Learned estimates of DFT results for real and hypothetical materials (not calculations)

Q: What does ML-r2SCAN with HSE06 band edges give for an interstitial hydrogen atom in Sc2C3N6 (R-3c, no. 167) (in the growth regime where the defect forms most readily) (remark: further charges may be stable)?
A: The formation energy (E_F = E_g/2) is 1.20 eV.

Q: What does ML-r2SCAN+U give for BaMgVF6 (P-31c) (remark: without LO-TO splitting)?
A: The highest-frequency Γ mode without LO–TO splitting is 511 cm^-1.

Q: What does ML-r2SCAN+rVV10 give for Hg2SnCd3Tl2S8 (P-421m, no. 113)?
A: The hole mass is 0.93 m_0.

Q: What does ML-r2SCAN+rVV10 give for BaNbO3 (100) on an InGaSb2 (100) [zincblende (110)] substrate (remark: this method failed a lab check)?
A: The ideal work of separation is 0.93 J m-2.

Task: estimate the ML-r2SCAN+rVV10 result for Fe2GeC10 (P-3m1, no. 164).
Answer: predicted band gap 0.00 eV

Task: estimate the ML-r2SCAN result for the (100) NaSiBO4 surface (P21/c, no. 14).
Answer: E_vac − E_VBM 6.27 eV

Q: What does ML-r2SCAN+rVV10 with HSE06 band edges give for Pm-3m CoGa(110) on F-43m GaSb(110) (remark: this method failed a lab check)?
A: The n-type Schottky barrier height is 0.24 eV.

Task: estimate the ML-r2SCAN result for Cu and Sc on each other's sites in Cu3Sc3Sb4 (I-43d, no. 220) (charge: 0).
Answer: total energy change on exchanging the positions of two nearby atoms 2.77 eV

Task: estimate the ML-r2SCAN result for Fe8Ti3Ta6Si8 (Cm, no. 8).
Answer: formation energy per atom -0.51 eV per atom

Q: What does ML-r2SCAN+rVV10 give for glassy 41.8P2O5·58.2CaO (remark: a learned potential made the glass)?
A: The mass per unit volume is 2.94 g cm⁻³.

Q: What does an ML model of a dielectric-dependent hybrid with spin–orbit coupling give for the Ca0.5Pb0.5TiO3/Sr0.5Pb0.5TiO3 heterojunction on a (001) LaAl0.75In0.25O3 substrate (remark: this method failed a lab check)?
A: The valence band step from Sr0.5Pb0.5TiO3 to Ca0.5Pb0.5TiO3 is 0.11 eV.

Task: estimate the ML-r2SCAN result for URhS3 (Pnma, no. 62).
Answer: G 43.9 GPa